Surrogate-model predictions for materials that may not exist

According to ML-r2SCAN, NbZnAsW2O11 (space group P4/n, no. 85) has an ε_s of 15.6.
At the ML-r²SCAN+rVV10 level, the (3-1-21) surface plane of Hf2SeO6 (space group P-31m, no. 162) shows an ionization potential of 6.52 eV.
According to ML-r²SCAN with HSE06's shift, amorphous Al60Si24La16 oxide (remark: a learned potential made the glass; this method failed a lab check) has a predicted Tauc gap of 6.47 eV.
According to ML-r2SCAN, Ca3Sr5 (space group Cmmm, no. 65) has a predicted band gap of 0.00 eV.
According to ML-r2SCAN, Al2Mn3TiGe2 (space group P-4m2, no. 115) has a predicted band gap of 0.00 eV.
At the ML-r2SCAN level, Sn3Pd4CaSr2 (space group P-4m2, no. 115) shows a formation energy per atom of -0.75 eV atom⁻¹.
At the ML-r²SCAN+rVV10 with HSE06 band edges level, a cubic BaF2(111)/cubic BN(111)B junction shows an E_v(BaF2) - E_v(BN) of -4.22 eV.
According to ML-r²SCAN+rVV10, AlGaTe6 (space group P4/nmm) has a predicted band gap of 0.26 eV.
According to ML-r2SCAN, BeCuSi3BiO9 (space group P21, no. 4) has a m_e* of 1.49 m_e.
According to ML-r2SCAN, copper containing dissolved nitrogen at 800 kelvin has a segregation free energy at grain boundaries (ΔF_seg) of -0.57 eV.
According to ML-r²SCAN+U, Mn6NiBa7O20 (space group Cm, no. 8) has a bulk modulus K of 104 GPa.
According to ML-r²SCANh, Cu3NbSe2S2 (space group Cmm2) (remark: without LO-TO splitting) has a top zone-centre optical mode of 426 cm^-1.
At the ML-r²SCAN+rVV10 with HSE06 band edges level, a hexagonal BN(0001)/rhombohedral La2GeI2(0001) junction shows an E_v(BN) - E_v(La2GeI2) of -1.64 eV.
At the ML-r2SCAN level, the (110) surface plane of AuYOTe (space group P2, no. 3) (from the bulk band edges) shows an ionization potential of 4.84 eV.
At the ML-HSE06 level, melt-quenched amorphous Ge0.39Si0.34Sb0.24S0.03 (remark: a learned potential made the glass) shows a predicted band gap excluding tail states of 1.52 eV.
According to ML-r2SCAN, a single aluminum impurity atom in Pd (space group I41/amd, no. 141) has an enthalpy of dissolution of the solute from its elemental form of -2.69 eV.
According to ML-r2SCAN, amorphous SiO2/HfO2 with an oxide layer of 75% Ag and 25% Ta (remark: a learned potential made the glass; this method failed a lab check; the HfO2 is largely crystalline) has a ΔVt of -0.857 V.
At the ML-r²SCAN+rVV10 level, the Pd(111)/Ta-ended ε-Fe2N-structured Ta2N(0001) interface (remark: this method failed a lab check) shows a work of separation of 5.71 J m-2.
At the ML-r2SCAN level, a neutral Cu vacancy in CuInSe2 (space group I-42d) (Cu-rich) shows a formation energy of 0.33 eV.
According to ML-r2SCAN, RbK6Mo3O13 (space group P-1) has a r2SCAN-calculated ε_inf of 2.59.
According to ML-r²SCAN with HSE06's shift, melt-quenched amorphous Al0.6Hf0.33Si0.07O1.7 (remark: a learned potential made the glass; this method failed a lab check) has a predicted Tauc gap of 5.90 eV.
At the ML-r²SCAN+rVV10 with HSE06 band edges level, rhombohedral Ni3S2(01-12)/tetragonal AgGaS2(101) (remark: this method failed a lab check) shows a Schottky barrier Φ_n of 1.06 eV.
At the ML-r2SCAN level, Sn4Co2Y3 (space group I23, no. 197) shows a shear modulus of elasticity of 41.4 GPa.
According to ML-r2SCAN, CaSc2SiO8H4 (space group I41/a, no. 88) (at 300 K) has a monoisotopic lattice thermal conductivity of 4.1 W/m-K.
At the ML-r2SCAN level, Bi3Hf5C (space group P63/mcm, no. 193) shows a shear modulus of elasticity of 49.0 GPa.
At the ML model of a dielectric-dependent hybrid with spin–orbit coupling level, SrHf0.75Ge0.25O3/Ba0.5Sr0.5TiO3 on SrTiO3(001) (remark: this method failed a lab check) shows an E_v(SrHf0.75Ge0.25O3) - E_v(Ba0.5Sr0.5TiO3) of -0.75 eV.
According to ML-r²SCAN+rVV10 with HSE06 band edges, the Pb(001)/berlinite-structured GaPO4(01−12) interface has a Schottky barrier Φ_n of 2.33 eV.
According to ML-r²SCAN with HSE06's shift, melt-quenched amorphous boron silicon oxynitride (B0.68Si0.32O1.228N0.288) (remark: a learned potential made the glass; this method failed a lab check) has a predicted Tauc gap of 5.64 eV.
According to ML-r²SCAN+rVV10, CuNaSe (space group Imm2, no. 44) has a shear modulus of elasticity of 19.3 GPa.
At the ML-HSE06 with spin–orbit coupling level, In0.4375Ga0.5625Sb/In0.875Al0.125As0.1875P0.8125 on InP(001) (remark: this method failed a lab check) shows an E_c(In0.875Al0.125As0.1875P0.8125) - E_c(In0.4375Ga0.5625Sb) of -0.22 eV.
According to ML-r²SCAN+rVV10, amorphous Nb46Ti32Ba22 oxide (remark: a learned potential made the glass) has an energy of formation of -3.14 eV atom⁻¹.
According to ML-r2SCAN, PdSn3InV2Mg2 (space group P21, no. 4) has a formation energy per atom of -0.22 eV atom⁻¹.